ML-DFT-r2SCAN predicts that Ti2OC [P4/mmm] has a transverse elastic wave velocity v_t of 5.7 km s⁻¹.

ML-DFT-r2SCAN predicts that Ba12Ca2La4P3Pd6 [Pmm2] has a transverse elastic wave velocity v_t of 1.5 km s⁻¹.

ML-DFT-r2SCAN gives Sn2Ge3Ir3PtO3 [#67] a transverse elastic wave velocity v_t of 2.4 km s⁻¹.

ML-DFT-r2SCAN gives ScAl2F9 [#164] a transverse elastic wave velocity v_t of 4.7 km s⁻¹.

ML-DFT-r2SCAN gives ScRuGa4 [#5] a transverse elastic wave velocity v_t of 2.7 km s⁻¹.

ML-DFT-r2SCAN gives BaAlCuAsPd [#1] a transverse elastic wave velocity v_t of 2.1 km s⁻¹.

ML-DFT-r2SCAN gives Ag2CdSiTe2S2 [#5] a transverse elastic wave velocity v_t of 1.7 km s⁻¹.

ML-r²SCAN+rVV10 predicts that BaAg2TiS4 [#140] has a transverse elastic wave velocity v_t of 2.0 km s⁻¹.